Estimates, from a fitted model

compound | ML-estimated band gap [eV]
Ca4.7Sr0.3Ge3 0.99
LiGe5BO12 5.27
CsEuAs2O7 (P21/c) 3.02
SrIn2Se4 2.38
K0.94Cs0.06EuPS4 2.29
Si0.9V0.1O2 3.72
La0.26Sr0.74MnO3 1.66
Zn0.24Hg0.76Se 0.39
AgGaS1.95O0.05 2.67
Cd12Ge17B7.52Al0.48O58 4.35
Y2C3N6 4.11
Ga1.5Sb0.5Te0.15 0.69
BiOF0.85Cl0.15 3.62
Mo0.6V0.4Se2 0.82
LiMg0.8VPb0.2O4 (Cmcm) 3.03
Rb3SiPSe7 2.19
Na1.3Eu1.7CdSb2 0.60
Li0.1Zn0.9Ge0.3Ga1.7N3 2.96
Zn0.9Pd0.1Se 1.89
Ga0.9B0.1V4Se8 (F-43m) 0.17
Fe(AsO3)3 2.88
Al2AgAsSe2 2.17
Sr3Cu2(ClO2)2 1.45
Ge2Sb2Te2S3 0.95